| Crystal | Symmetry | Method | Reflectance at 650 nm [%] |
|---|---|---|---|
| MgZn₂InAg₂SnPt | Pmmm, #47 | ML-r²SCAN | 69.1 |